Machine-learning estimates, not calculations

Within ML-r2SCAN+rVV10, P4/nmm ZrSiSe(001) on Cmcm MgTi2O5(110) (remark: this method failed a lab check: work of separation) is found to have a separation work of 0.39 J/m^2. I4/mcm Hf2Si(101) on P-3m1 Ta2C(10-10) was studied in ML-r2SCAN+rVV10, where its separation work equals 4.84 J/m^2. BaS (100) [Fm3̄m] with a Ta₃S₂ (010) [Aem2] overlayer was studied in ML-r2SCAN+rVV10 (remark: this method failed a lab check: work of separation), where its separation work equals 0.41 J/m^2. Within ML-r2SCAN+rVV10, TiSb₂ (110) [I4/mcm] with a RuO₂ (100) [P4₂/mnm] overlayer is found to have a separation work of 3.28 J/m^2. Ccce AuSn4(010) on P4/mmm TaRu(101) was studied in ML-r2SCAN+rVV10, where its separation work equals 2.58 J/m^2. Within ML-r2SCAN+rVV10, Cmcm BaPd(010) on Pa-3 MgSe2(100) (remark: this method failed a lab check: work of separation) is found to have a separation work of 2.77 J/m^2. Fm-3m Pt(111) on P4/mcc TaTe4(100) was studied in ML-r2SCAN+rVV10, where its separation work equals 1.62 J/m^2. P21/c LaTaO4(001) on P4/nmm CaHCl(001) was studied in ML-r2SCAN+rVV10, where its separation work equals 0.39 J/m^2. Ag₄SiO₄ (110) [P4₂/n] with a RuO₂ (101) [P4₂/mnm] overlayer was studied in ML-r2SCAN+rVV10 (remark: this method failed a lab check: work of separation), where its separation work equals 1.12 J/m^2. P6/mmm LaCu2(10-11) on Pm-3m SrMg(111) was studied in ML-r2SCAN+rVV10, where its separation work equals 1.68 J/m^2. Within ML-r2SCAN+rVV10, Fm-3m Ir(110) on P41212 TeO2(110) (remark: this method failed a lab check: work of separation) is found to have a separation work of 2.07 J/m^2. Within ML-r2SCAN+rVV10, InSe (0001) [R3m] with a Co (100) [Fm3̄m] overlayer (remark: this method failed a lab check: work of separation) is found to have a separation work of 1.09 J/m^2. Within ML-r2SCAN+rVV10, Rh (100) [Fm3̄m] with a CuS₂ (100) [Pa3̄] overlayer is found to have a separation work of 2.77 J/m^2. Within ML-r2SCAN+rVV10, Bi₂SiO₅ (100) [Cmc2₁] with a LaZn₅ (101̄0) [P6/mmm] overlayer (remark: this method failed a lab check: work of separation) is found to have a separation work of 2.43 J/m^2. P63/mmc Sr(10-10) on Pm-3m LuPd(100) was studied in ML-r2SCAN+rVV10, where its separation work equals 2.05 J/m^2. Ti₃AlC₂ (0001) [P6₃/mmc] with a NbIr₃ (100) [Pm3̄m] overlayer was studied in ML-r2SCAN+rVV10, where its separation work equals 6.41 J/m^2. La (001) in contact with B-terminated ScB₂ (0001) (aluminium diboride structure) was studied in ML-r2SCAN+rVV10 (remark: this method has passed no lab check, and failed one on pairs that react), where its ideal work of separation (W_sep) equals 4.42 J/m^2. LaBi (100) [Fm3̄m] with a NdZn (100) [Pm3̄m] overlayer was studied in ML-r2SCAN+rVV10, where its separation work equals 1.48 J/m^2. Within ML-r2SCAN+rVV10, BaZnF₄ (110) [Cmc2₁] with a ScSi (010) [Cmcm] overlayer (remark: this method failed a lab check: work of separation) is found to have a separation work of 1.51 J/m^2. Fm-3m CaF2(111) on P63/m Si3N4(0001) was studied in ML-r2SCAN+rVV10, where its separation work equals 1.97 J/m^2. InSb (110) [F4̄3m] with a CaCN₂ (011̄2) [R3̄m] overlayer was studied in ML-r2SCAN+rVV10, where its separation work equals 0.32 J/m^2. Within ML-r2SCAN+rVV10, Pnma TlF3(010) on Fm-3m NiO(100) is found to have a separation work of 1.49 J/m^2. RbDyO₂ (101̄1) [R3̄m] with a CoPt (001) [P4/mmm] overlayer was studied in ML-r2SCAN+rVV10 (remark: this method failed a lab check: work of separation), where its separation work equals 0.6 J/m^2. Within ML-r2SCAN+rVV10, Fm-3m Rb2S(111) on C2/c Ta2O5(100) is found to have a separation work of 0.35 J/m^2.